Values estimated by a neural network for real and hypothetical materials (not calculations).

Compound  Space group  Case  Theory  Remark  Result
Ga8Sn7GeBi8  I4mm  -  ML-r2SCAN+rVV10  -  formation energy 0.10 eV per atom
amorphous Y76Sc21Mg3 oxynitride with 22% N  -  -  ML-r2SCAN  a learned potential made the glass  predicted gap with tail states 2.80 eV
RuZn2  Fddd  Zn and Ru on each other's sites, charge: 0  ML-r2SCAN  -  energy to exchange two nearby atoms 0.58 eV
amorphous Si62Ti38 oxynitride with 28% N  -  -  ML-r2SCAN  a learned potential made the glass  formation energy -2.35 eV/atom